Estimated by a model fitted to DFT

Crystal; Theory; Remark; Work of separation [J/m²]
NbSi2(10-10)/HoMg(100); ML-estimated r2SCAN+rVV10; -; 3.2
WC(11-20)/CuAl2(110); ML-estimated r2SCAN+rVV10; -; 3.6
Ru(0001)/ZnO(10-10); ML-estimated r2SCAN+rVV10; this method failed a lab check: work of separation; 1.9
Pt2Si3(0001)/ZrTe(10-10); ML-estimated r2SCAN+rVV10; -; 1.3
Cu(111) on InTaO4(010) (wolframite structure); ML-estimated r2SCAN+rVV10; this method failed a lab check: a work of adhesion's change between two substrates; 1.4
Y2C3(100)/NbO(100); ML-estimated r2SCAN+rVV10; -; 2.6
hexagonal CdS(0001)B/GaAs(111)A; ML-estimated r2SCAN+rVV10; -; 1.7
PtIn2(111)/Mo3Ga(111); ML-estimated r2SCAN+rVV10; -; 2.8
Pd(001) on Si-ended W5Si3(110) (W5Si3 structure); ML-estimated r2SCAN+rVV10; this method has passed no lab check, and failed one on pairs that react; 4.1
Au(111) in contact with TiSi-terminated Ti5Si3(10−11); ML-estimated r2SCAN+rVV10; this method has passed no lab check, and failed one on pairs that react; 3.1
HfSiS(001)/4H SiC(11-20); ML-estimated r2SCAN+rVV10; this method failed a lab check: work of separation; 0.3
NiAl(110) on Zr-ended Zr2SnC(0001) (211 MAX structure); ML-estimated r2SCAN+rVV10; this method has passed no lab check, and failed one on pairs that react; 3.9
cubic NbN(100)/TmIn3(110); ML-estimated r2SCAN+rVV10; -; 1.6
R-3m MgAl2Se4(0001) on Pm-3m CsBr(110); ML-estimated r2SCAN+rVV10; -; 0.2
YB4(001)/ZrN(100); ML-estimated r2SCAN+rVV10; -; 2.5
ZrSi(010)/La4Ti3O12(10-14); ML-estimated r2SCAN+rVV10; this method failed a lab check: work of separation; 1.2